Approximate values from a learned model for known or invented materials.

When CuRuO$_3$ in C2/m is calculated with ML-r2SCAN, the phonon contribution to the Helmholtz free energy (T = 100 K) is 66.7 meV/atom.
We ran ML-r2SCAN on Zn$_3$Ta$_2$O$_8$ in C2/c and found that its phonon contribution to the Helmholtz free energy (T = 100 K) is 63.6 meV/atom.